Surrogate-model predictions for possibly hypothetical materials

ML-r2SCAN gives the (010) facet of magnesium titanium oxide (MgTiO2) (space group Cmmm) an E_ad of O using r²SCAN of -1.42 eV.
ML-RPBE predicts that the (120) facet of Gd2AgAl3 intermetallic (space group Pmm2) has an energy of sulfur adsorption with the revised Perdew–Burke–Ernzerhof (RPBE) functional of -2.57 eV.
ML-r2SCAN predicts that the (110) surface of Pt6InGe (space group P4/mmm) has an energy of adsorption of H2O (r²SCAN meta-GGA) of -0.48 eV.
ML-BEEF-vdW, on RPBE's structures predicts that the (201) facet of vanadium scandium antimonide (V6ScSb) (space group Pm-3) has an adsorption energy ΔE_H calculated with the BEEF-vdW functional of -0.99 eV.
an ML model of the study of adsorption in HSE06+D4 (starting from r2SCAN's structures) gives a (22-1)-oriented In2O(TeO3)2 surface (space group C2/c) a HSE06-D4 E_ad of H of -0.04 eV.
ML-RPBE predicts that the (0001) surface of Ta2Co3Ga (space group P63/mmc) has an energy of nitrogen adsorption with the revised Perdew–Burke–Ernzerhof (RPBE) functional of -1.28 eV.
an ML model of the study of adsorption in HSE06+D4 (starting from r2SCAN's structures) gives the (20-23) facet of calcium iron silicide (CaFeSi) (space group P-6m2) a HSE06-D4 E_ad of H of -0.86 eV.
an ML model of the study of adsorption in HSE06 (starting from r2SCAN+rVV10's structures) gives the (210) surface of Sn11As4 (space group F-43m) an adsorption energy E_ads of CO calculated with the HSE06 hybrid functional of -0.36 eV.
ML-RPBE predicts that the (001) facet of ThCu2Sn2 intermetallic (space group P4/nmm) has a *CO adsorption energy ΔE from RPBE of -0.88 eV.
an ML model of the study of adsorption in HSE06 (starting from r2SCAN's structures) gives a (110)-oriented C6H18Cl2N2O4 surface (space group P1) an E_ads(H) from HSE06 of 1.07 eV.
an ML model of the study of adsorption in HSE06+D4 (starting from r2SCAN's structures) predicts that the (102) surface of ThTc2B2 (space group Fddd) has a HSE06-D4 E_ad of H of -1.20 eV.
ML-RPBE predicts that the (0001) facet of Ti5Fe7 intermetallic (space group P-3m1) has an energy of hydrogen adsorption with the revised Perdew–Burke–Ernzerhof (RPBE) functional of -0.68 eV.
ML-RPBE predicts that a (100)-oriented Sc2B2O surface (space group Amm2) has a *CO adsorption energy ΔE from RPBE of -1.89 eV.
ML-BEEF-vdW, on RPBE's structures gives the (116) facet of SrCa2LaIr intermetallic (space group P4/mmm) an adsorption energy ΔE_N calculated with the BEEF-vdW functional of -1.33 eV.
an ML model of the study of adsorption in HSE06 (starting from r2SCAN's structures) gives a (0001)-oriented CSb3 surface (space group P321) an E_ads(S) from HSE06 of 0.58 eV.
an ML model of the study of adsorption in HSE06+D4 (starting from r2SCAN's structures) gives the (001) facet of Co3IrGa4 intermetallic (space group P4/mmm) an adsorption energy E_ads of H2O calculated using HSE06 with the D4 dispersion correction of -0.53 eV.